ML estimates for real and hypothetical materials (not calculations)

* orthorhombic Ba-Au-Ho compound BaAu3Ho3 in No. 59, neutral V_Ho, in the holmium-rich limit: ML-r2SCAN meta-GGA energy of formation 1.97 eV
* La2ZnO4 in Cmce, neutral Zn vacancy, Zn-rich: ML-r2SCAN meta-GGA energy of formation 3.53 eV
* tetragonal sodium silver selenide NaAgSe in No. 129, neutral V_Se, in the selenium-rich limit: ML-HSE06 hybrid DFT energy of formation 2.31 eV
* Mn2ZnSnTe4 in I-42m, neutral Te vacancy, Te-rich: ML-r2SCAN+rVV10 energy of formation 2.56 eV
* tetragonal Ag2BeSiTe4 in No. 82, neutral V_Te, in the tellurium-rich limit: ML-r2SCAN meta-GGA energy of formation 2.11 eV
* monoclinic calcium aluminum arsenide Ca3Al2As4 in No. 15, neutral V_Al, in the aluminum-rich limit: ML-r2SCAN+rVV10 energy of formation 3.48 eV
* trigonal Hf6ON2 in No. 162, neutral V_O, in the oxygen-rich limit: ML-r2SCAN meta-GGA energy of formation 5.60 eV
* double perovskite Ca2ScSbO6, neutral V_O, in the oxygen-rich limit: ML-r2SCAN meta-GGA energy of formation 4.74 eV